| formula | symmetry | method | transverse sound velocity [km s⁻¹] |
|---|---|---|---|
| tetragonal CaCoF4 (calcium cobalt fluoride) | I4/mcm | ML-r2SCAN+U | 3.02 |
| Sc2MnPtC | P4/mmm | ML-r²SCAN | 3.29 |
| tetragonal Y-Bi-Ga compound Y5Bi2Ga | I4/mcm | ML-r²SCAN | 2.19 |
| orthorhombic Mg2Tl12Ga6Pd3Pt4 | Cmcm | ML-r²SCAN | 1.34 |